Machine-learning estimates, not calculations

Nb3Si2(110) grown on Be(0001) | estimated r2SCAN+rVV10 | work of separation: 3.7 J/m²